# Values estimated by a neural network for possibly hypothetical materials (not first-principles results)

[ML-r2SCAN meta-GGA] Ag6As4Ca3S12 in R3, #146, temperature: 300: mean κ_lat at 300 K with no phonon–isotope scattering (r2SCAN phonon BTE) = 0.311 W/m-K
[ML-r2SCAN+rVV10 with HSE06 band edges] P4/nmm SrHCl(001) on Fm-3m PoO2(110), fit 2: valence-band offset (SrHCl minus PoO2) = -0.42 eV
[ML-r2SCAN+U] Co2CuO9Sr2Tl in Cmc2_1, #36, (0 1 0) surface: E_surf = 0.72 J/m^2
[ML-HSE06+SOC] junction between In0.4375Al0.1875Ga0.375P and GaAs on In0.3Ga0.7As(110) (remark: this method failed a lab check): conduction-band offset (GaAs minus In0.4375Al0.1875Ga0.375P) = -0.40 eV
[ML-r2SCAN+rVV10 with HSE06 band edges] ordered Cd0.75Zn0.25Te in P-43m, #215, Li dopant on a Zn site, in the growth that favours it most (remark: further charges may be stable): defect formation energy at mid-gap = 0.04 eV
[ML-r2SCAN+rVV10] Sm3CuSiS7 in P-3m1, S and Cu on each other's sites, charge: 0: ΔE for site exchange of a nearby atom pair = 3.78 eV
[ML-r2SCAN on a learned potential's paths] Na2P2S6 in P2_1/m, #11, P vacancy diffusion, ion charge: 1, path: the easiest: diffusion energy barrier = 0.77 eV
[ML-r2SCAN+rVV10] F4H8N2Zn in P2_1/c, #14: mh* = 2.48 m0
[ML-r2SCAN meta-GGA] Al3O4 in P-3, #147, (0001) surface: E_surf = 0.58 J/m^2
[ML-r2SCAN with HSE06 band edges] Ti2Ga3 on AlGaN2(10-10) (remark: this method failed a lab check): Schottky barrier to the conduction band = 1.48 eV
[ML-r2SCAN meta-GGA] Ba3CdZnSc2As2O5 in I-4m2, (100) surface: E_surf = 0.88 J/m^2
[ML-r2SCAN+U and HSE06] MnF2·2H2O in C2/m, #12: static dielectric constant = 6.38
[ML-r2SCAN meta-GGA] InGaAs2(110) contacted by LaGa2: interfacial energy γ = 0.18 J/m^2
[ML-r2SCAN+rVV10] As4AuCuSi4Sn4 in R32, #155: shear modulus = 34.0 GPa
[ML-r2SCAN+rVV10] Bi in R-3m, dilute Nb solute: solution energy referenced to the solute's elemental chemical potential = 2.59 eV
[ML-r2SCAN meta-GGA] Ca5La3Sc5Se8Te in R-3m, #166: formation enthalpy = -1.66 eV atom⁻¹